Estimated by a model fitted to DFT

cubic NiMnSb(100) on cubic ScAuSn(100) by ML-r2SCAN+rVV10 (remark: this method failed a lab check: work of separation) → interfacial work of separation 2.34 J/m²
tetragonal V3B2(201) on tetragonal TiH2(101) by ML-r2SCAN+rVV10 → interfacial work of separation 3.54 J/m²
tetragonal CoPt(001) on tetragonal LaCuOS(101) by ML-r2SCAN+rVV10 (remark: this method failed a lab check: work of separation) → interfacial work of separation 2.27 J/m²
CoAl(110) on YPO4(100) (zircon structure) by ML-r2SCAN+rVV10 (remark: this method failed a lab check: a work of adhesion's change between two substrates) → interfacial work of separation 0.77 J/m²
trigonal SrMg2Sb2(0001) on tetragonal SnF4(001) by ML-r2SCAN+rVV10 → interfacial work of separation 0.77 J/m²
TaN(11-20) [P-6m2] on orthorhombic V2C(110) by ML-r2SCAN+rVV10 → interfacial work of separation 5.03 J/m²
trigonal TiSe2(0001) on orthorhombic Rb2P3(111) by ML-r2SCAN+rVV10 (remark: this method failed a lab check: work of separation) → interfacial work of separation 0.61 J/m²
bct In(101) on cubic CoAl2O4(111) by ML-r2SCAN+rVV10 (remark: this method failed a lab check: work of separation) → interfacial work of separation 1.18 J/m²
fcc Cu(111) on cubic CdSe(111)A by ML-r2SCAN+rVV10 (remark: this method failed a lab check: work of separation) → interfacial work of separation 1.03 J/m²
hexagonal Pm(0001) on hexagonal Ti2GaC(10-10) by ML-r2SCAN+rVV10 → interfacial work of separation 2.25 J/m²
orthorhombic Bi2TeO6(010) on cubic SrTiO3(100) by ML-r2SCAN+rVV10 → interfacial work of separation 1.64 J/m²
orthorhombic CoB(001) on trigonal Ti6O(10-10) by ML-r2SCAN+rVV10 → interfacial work of separation 5.7 J/m²